Machine-learning estimates, not calculations

| formula | theory | remark | work of separation W_sep [J/m²] |
|---|---|---|---|
| P4/nmm Bi2OS2(001) on a P4/nmm SrTiN2(001) substrate | ML-estimated r2SCAN+rVV10 | - | 0.87 |
| I4/mmm NbGa3(001) on a Fd-3m HfMo2(111) substrate | ML-estimated r2SCAN+rVV10 | - | 4.63 |
| Imm2 Cu2SnTe3(010) on a Fd-3m NdPt2(110) substrate | ML-estimated r2SCAN+rVV10 | - | 1.71 |
| Fm-3m Ar(110) on a F-43m TmNiSb(110) substrate | ML-estimated r2SCAN+rVV10 | - | 0.24 |
| Amm2 BaTiO3(010) on a R-3c AlF3(10-14) substrate | ML-estimated r2SCAN+rVV10 | - | 1.45 |
| Pm-3n Nb3Sn(110) on a Fm-3m SrO(100) substrate | ML-estimated r2SCAN+rVV10 | this method failed a lab check: work of separation | 1.61 |
| I4/mcm CuAl2(101) on Im-3m Li(110) | ML-estimated r2SCAN+rVV10 | - | 1.79 |
| Pm-3m TbZn(100) on a R-3m Tl2O(0001) substrate | ML-estimated r2SCAN+rVV10 | this method failed a lab check: work of separation | 1.51 |
| R-3 La4Ti3O12(0001) on a Pna21 BeSiN2(100) substrate | ML-estimated r2SCAN+rVV10 | - | 2.8 |
| Sr(001)/YAlO3(100) (orthorhombic perovskite type) stack | ML-estimated r2SCAN+rVV10 | this method failed a lab check: a work of adhesion's change between two substrates | 0.89 |
| P63/mcm Zr5Al3C(10-10) on a P63/mmc Zr(0001) substrate | ML-estimated r2SCAN+rVV10 | - | 3.34 |
| P6422 TaSi2(10-11) on Cmcm TiSi2(021) | ML-estimated r2SCAN+rVV10 | - | 2.95 |
| P63/mcm Sc5Si3(0001) on an I4/mmm Bi2O2Te(101) substrate | ML-estimated r2SCAN+rVV10 | this method failed a lab check: work of separation | 2.78 |
| Pm-3m TmIn3(110) on P-4m2 Ga2AsP(100) [zincblende (110)] | ML-estimated r2SCAN+rVV10 | this method failed a lab check: work of separation | 1.43 |
| Y(0001)/GaPO4(01−12) (berlinite type) stack | ML-estimated r2SCAN+rVV10 | this method failed a lab check: a work of adhesion's change between two substrates | 2.79 |
| Fd-3m HfMo2(100) on a R-3m KDyS2(10-14) substrate | ML-estimated r2SCAN+rVV10 | this method failed a lab check: work of separation | 1.61 |
| P63mc BeO(11-20) on a C2/c LuNbO4(110) substrate | ML-estimated r2SCAN+rVV10 | - | 1.07 |
| P63/mmc Zr(10-11) on a Pm-3m YPd3(111) substrate | ML-estimated r2SCAN+rVV10 | - | 3.36 |
| P4/mbm Hf3Si2(100) on a P6/mmm ThNi2(10-11) substrate | ML-estimated r2SCAN+rVV10 | - | 3.59 |
| R-3m KYS2(0001) on a Fm-3m Rb2PbCl6(111) substrate | ML-estimated r2SCAN+rVV10 | - | 0.45 |
| Fd-3m Ti2C(100) on a Pm-3m NbO(100) substrate | ML-estimated r2SCAN+rVV10 | - | 5.2 |
| Ca(111)/LaScO3(010) (orthorhombic perovskite type) stack | ML-estimated r2SCAN+rVV10 | this method failed a lab check: a work of adhesion's change between two substrates | 1.82 |
| Im-3m K(110) on a R-3m Y2C(0001) substrate | ML-estimated r2SCAN+rVV10 | - | 0.66 |
| Fm-3m TiN(100) on Pm-3m PrHg(100) | ML-estimated r2SCAN+rVV10 | - | 1.69 |
| Fm-3m Ag(111) on Pm-3m CoAl(111) | ML-estimated r2SCAN+rVV10 | - | 2.7 |
| I-42m Ag2ZnSnS4(001) on Pnma Sb2S3(100) | ML-estimated r2SCAN+rVV10 | - | 0.41 |
| Fm-3m Au(111) on a P-3m1 Ta2C(10-10) substrate | ML-estimated r2SCAN+rVV10 | - | 4.47 |
| Cmcm NiB(111) on a R3m MoS2(0001) substrate | ML-estimated r2SCAN+rVV10 | this method failed a lab check: work of separation | 0.46 |
| F-43m GaAs(100) on an I4/m Ba2CaWO6(110) substrate | ML-estimated r2SCAN+rVV10 | - | 1.46 |
| R-3c Ga2O3(0001) on a Fm-3m SrCl2(111) substrate | ML-estimated r2SCAN+rVV10 | - | 0.85 |
| P63/mmc Ta3AlC2(0001) on Pnma LaGaO3(100) | ML-estimated r2SCAN+rVV10 | this method failed a lab check: work of separation | 2.5 |
| Sr(001)/Pt-terminated PtCoO2(0001) (delafossite type) stack | ML-estimated r2SCAN+rVV10 | this method has passed no lab check, and failed one on pairs that react | 3.33 |